Estimates, from a fitted model

Columns: ML-estimated highest phonon frequency [cm⁻¹]; ML-estimated linear thermal expansion coefficient [10⁻⁶ K⁻¹]
NaAg(SnN)$_2$ | 590, 16
BaGeS$_3$ | 450, 14
Co$_2$NiSe$_4$ | 280, 13
LiCNS (R$\bar{3}$m) | 2200, 26
Na$_2$ReI$_6$ | 210, 30
Y$_3$Ni$_2$Ge$_3$ | 250, 13
NSi$_{12}$ (P6/mmm) | 680, 5.6
Se$_2$Pd$_3$S$_8$ (P$\bar{3}$m1) | 450, 15
CsKPtC$_2$ | 1800, 22
Ba2NaClO6 | 840, 26
Sn$_2$Bi$_2$O$_7$ | 730, 8
Na4NCl | 400, 30
PrVSe$_4$ | 320, 12
HgCN | 2200, 23
Sr$_3$AsIO$_4$ | 770, 18
NaLiNd2S4 | 300, 18
FeSnP$_6$H$_{24}$C$_6$O$_{12}$ | 3000, 23
YCaO$_3$ | 640, 11
SrAlSnH | 1100, 16
PrO(NO3) | 1300, 18
BaGa$_4$O$_7$ (C2/c) | 840, 6.5
KAg(IO$_3$)$_2$ | 770, 30
Cu$_{0.54}$Se$_{0.46}$ | 240, 15
OF | 1300, 41
Zr$_{0.92}$Pd$_{0.08}$O | 550, 8
Ca2InSbO6 | 730, 10
Sr$_3$Ge$_2$Te$_6$ (P$\bar{3}$1c) | 230, 16
NdGaMoO$_6$ (P2$_1$/c) | 880, 8
RbPH$_4$O | 2800, 30
Er$_2$PdC$_2$ | 940, 11
EuAgTeO4 | 700, 12